ML-r2SCAN with HSE06's shift predicts that amorphous Al0.62La0.3P0.08O1.58 (remark: a learned potential made the glass; this method failed a lab check) has an estimated Tauc gap of 6.20 eV.
ML-r2SCAN+rVV10 with HSE06 band edges predicts that P63cm YInO3(11-20) on P-6m2 GaS(0001) has a valence-band edge of the film above that of the substrate of -0.36 eV.
ML-r2SCAN gives amorphous Al0.43Zr0.25Ti0.2Hf0.12O1.785 (remark: a learned potential made the glass) a static dielectric constant of 17.0.
ML-r2SCAN+rVV10 gives Re(0001) on TaB(101) (CrB structure) (remark: this method failed a lab check) a work of separation of 4.94 J/m^2.
ML-r2SCAN predicts that Au4Sn8Tl (space group I4/mmm) has a room-temperature resistivity of 39.1 micro-ohm cm.
ML-r2SCAN predicts that the (100) surface of NaCaAs (space group P4/nmm) (from the bulk band edges) has a VBM depth below vacuum of 3.32 eV.
ML-RPBE predicts that the (001) surface plane of Ge8STe7 (space group P-1) has an OH adsorption energy (RPBE) of 0.74 eV.
ML-r2SCAN gives DyGaSi2Zn (space group I-4m2) a room-temperature resistivity of 26.9 micro-ohm cm.
ML-r2SCAN predicts that NbIrRh2 (space group P4/mmm) has an estimated band gap of 0.00 eV.
ML-DD-RSH-CAM gives an oxygen vacancy defect (Vac_O) in GeLiNbO5 (space group Pnma) (remark: further charges may be stable) a (1+/0) thermodynamic transition level above the valence band edge of 5.18 eV.
ML-DD-RSH-CAM gives O vacancy in YSiO3 (space group P-31m) (remark: further charges may be stable) a (1+/0) thermodynamic transition level above the valence band edge of 3.13 eV.
ML-r2SCAN gives the (111) surface of Hf4Ni2C (space group Fd-3m) a r²SCAN adsorption energy of H of -1.21 eV.